crystalline Mo3Rh/HfSiO4 / ML-DFT (r2SCAN) (remark: a learned potential made the glass) / unrelaxed work of separation: 1.75 J m⁻²